Estimates for ideal, clean interfaces

compound  theory  remark  result
Ga(010) on Sr2TiO4(001) (K2NiF4 structure)  ML-estimated r2SCAN+rVV10  this method failed a lab check: a work of adhesion's change between two substrates  interfacial cleavage energy 0.8 J/m²
cubic HfC(100) on hexagonal WN(10-12)  ML-estimated r2SCAN+rVV10  -  work of separation (WoS) 3.3 J/m²
β′-TaRu(110) on monoclinic MgMoO4(110)  ML-estimated r2SCAN+rVV10  this method failed a lab check: work of separation  work of separation (WoS) 1.8 J/m²
orthorhombic CaTi2O4(001) on cubic TbHg(111)  ML-estimated r2SCAN+rVV10  -  work of separation (WoS) 2.1 J/m²
orthorhombic Pd3Te2(110) on fluorite CaF2(111)  ML-estimated r2SCAN+rVV10  this method failed a lab check: work of separation  work of separation (WoS) 0.3 J/m²
chalcopyrite AgGaTe2(110) on tetragonal GeO2(100)  ML-estimated r2SCAN+rVV10  -  work of separation (WoS) 0.4 J/m²
tetragonal Ba2ZrO4(001) on tetragonal MnO2(100)  ML-estimated r2SCAN+rVV10  -  work of separation (WoS) 0.8 J/m²
Re(0001) on top of TaSi2(11−21)  ML-estimated r2SCAN+rVV10  this method has passed no lab check, and failed one on pairs that react  interfacial cleavage energy 4.8 J/m²